Sr$_3$Ga(BO$_3$)$_3$ [R-3], Ga-site Mn, in the growth that favours it most by ML-r2SCAN with HSE06 band edges (remark: further charges may be stable) → formation energy with Fermi level in mid gap -0.13 eV
BaSiN$_2$ [Cmce], Ba-site Ce, in the growth that favours it most by ML-r2SCAN with HSE06 band edges (remark: further charges may be stable) → formation energy with Fermi level in mid gap 0.52 eV
Hf2N2S [P-3m1], C on N's site, in the growth that favours it most by ML-r2SCAN with HSE06 band edges (remark: further charges may be stable) → formation energy with Fermi level in mid gap 1.58 eV
LiBa3TaO6 [R-3c], N on O's site, in the growth that favours it most by ML-r2SCAN with HSE06 band edges (remark: further charges may be stable) → formation energy with Fermi level in mid gap 1.33 eV